Values estimated by a neural network for possibly hypothetical materials (not calculations):

When MoLaBaLiO6 in R3 is calculated with ML-r2SCAN, quasi-harmonic to first order, the mean linear thermal expansion at 300 K by r2SCAN is 16.0 10⁻⁶/K. When diffusion of interstitial In in intermetallic Y3FeIn4 in P4/mmm (path: the easiest) is calculated with ML-r2SCAN on a learned potential's paths, the migration barrier is 0.42 eV. When the junction between β-Al0.5In0.25Ga1.25O3 and β-AlInxGa1−xO3 (x = 0.5) on β-Al0.25In1.75O3(010) is calculated with an ML model of a dielectric-dependent hybrid with spin–orbit coupling (remark: this method failed a lab check), the hole barrier from the first layer into the second is 0.21 eV. When C32H30Ag2N4O8 in P-1 is calculated with ML-HSE06, the estimated band gap is 3.43 eV. When C5H3CuIN3O in P2_1/c is calculated with ML-HSE06, the estimated band gap is 1.71 eV. We ran ML-r2SCAN on a neutral O vacancy in CoAl3O6 in R3 (O-rich) and found that its defect formation energy is 5.24 eV. We ran ML-r2SCAN+rVV10 on GeTe2 in P21/m and found that its plasma frequency is 1.81 eV. We ran ML-HSE06 on O vacancy in Lu6CdSnO12 in R3 (remark: further charges may be stable) and found that its transition level above valence band (+1/0) is 2.81 eV.